Approximate values: calculated results with some random noise added.

The predicted binding energy for N<sub>O</sub><sup>0</sup> + V<sub>O</sub><sup>0</sup> ⇌ (N<sub>O</sub>–V<sub>O</sub>)<sup>0</sup> (isolated defects minus complex) for N on O's site next to a vacancy of O in Cu2O (Pn-3m), using approximate hybrid DFT (HSE06), is about -0.20 eV.
What does approximate DFT (r2SCAN) give for the upper-bound migration energy E<sub>m</sub> parallel to the (1 0 0) plane of Fe migration by the vacancy mechanism in Al2O3 (C2/m, θ-phase, on Al's site, paired with a vacancy of Al, charge -3, unpaired electrons: 5)? about 2.6 eV.
Density functional theory with approximate r²SCAN+rVV10 with HSE06 band edges puts the valence band offset (SrSb<sub>2</sub>O<sub>6</sub> relative to AgCl) for SrSb<sub>2</sub>O<sub>6</sub>(10-12) (P-31m) on AgCl(100) (Fm-3m) at about -2.70 eV.
Estimated conduction band offset (Al<sub>0.625</sub>Ga<sub>0.375</sub>Sb relative to AlSb) for the AlSb/Al<sub>x</sub>Ga<sub>1−x</sub>Sb (x = 0.625) interface, pseudomorphic on Al<sub>0.625</sub>Ga<sub>0.375</sub>Sb(001) (approximate HSE06 with spin–orbit coupling): about 0.0 eV.
For the partitioning energy (bulk Si<sub>0.5</sub>Ge<sub>0.5</sub> minus bulk Si) for the Si<sub>0.5</sub>Ge<sub>0.5</sub>/Si(110) heterostructure with an interfacial Ge or Si atom replaced by Be (1.19 × 10¹⁴ atoms per square centimeter) (remark: the alloy is an ordered stand-in), the approximate DFT (r2SCAN) value is -0.76 eV.
For Na in an interfacial interstitial site of the Ge-on-Si(001) heterostructure (1.69 × 10¹⁴ atoms per square centimeter), the segregation energy from bulk Si expected from approximate DFT (r2SCAN) is about -0.3 eV.
In the approximate DFT (r2SCAN) description of diffusion of N-site P via N vacancies in β-Si<sub>3</sub>N<sub>4</sub> (singly positive) (remark: At the highest saddle the closed shell isn't the lowest electronic state), the max. E<sub>TS</sub> over solute jumps is 2.90 eV.
The approximate r²SCAN+rVV10 result for the work per unit area to separate the interface into two free surfaces of Ta<sub>2</sub>O<sub>5</sub>(100) (C2/c)/AlInN<sub>2</sub>(010) (Pmc2<sub>1</sub>) [wurtzite (10-10)] is 1.8 J m⁻².
Evaluating the binding energy for p-type limit, E<sub>F</sub> = E<sub>v</sub> (isolated defects minus complex) for the Zn-Be pair (Zn<sub>Al</sub>–Be<sub>Al</sub>) in 2H-AlN with approximate hybrid DFT (HSE06) gives 0.03 eV.
